Surrogate-model predictions

{"compound": "R3̄m Bi₂Te₂S (0001) on P3₁21 Te (101̄0)", "method": "ML-predicted r2SCAN+rVV10", "work of separation [J/m²]": 0.2}
{"compound": "R-3m PtCoO2(01-12) on P-3m1 TiTe2(0001)", "method": "ML-predicted r2SCAN+rVV10", "work of separation [J/m²]": 0.6}
{"compound": "Pbcn CaNb₂O₆ (010) on Ia3̄ In₂O₃ (110)", "method": "ML-predicted r2SCAN+rVV10", "work of separation [J/m²]": 1.3}
{"compound": "P6̄m2 WC (101̄0) on P6₃/mmc Be (101̄1)", "method": "ML-predicted r2SCAN+rVV10", "work of separation [J/m²]": 4.8}
{"compound": "Sr(001) on Ca-ended CaZrO3(010) (orthorhombic perovskite structure)", "method": "ML-predicted r2SCAN+rVV10", "remark": "this method failed a lab check: a work of adhesion's change between two substrates", "work of separation [J/m²]": 0.9}
{"compound": "Im3̄m Li (110) on Pnma YAlO₃ (110)", "method": "ML-predicted r2SCAN+rVV10", "remark": "this method failed a lab check: work of separation", "work of separation [J/m²]": 1.5}
{"compound": "P4/mmm TiAl(001) on Pnma SrRuO3(010)", "method": "ML-predicted r2SCAN+rVV10", "work of separation [J/m²]": 7.2}
{"compound": "Fm3̄m Cu (110) on Pnma P₂O₅ (100)", "method": "ML-predicted r2SCAN+rVV10", "remark": "this method failed a lab check: work of separation", "work of separation [J/m²]": 0.4}